ML-r2SCAN meta-GGA predicts that monoclinic Th2Ru2Ge2C [C2/m] has a reflectance at the dip of 44 %.
ML-r2SCAN+rVV10 gives In9Ga3Sn4Bi8 [P3m1] a reflectance at the dip of 74 %.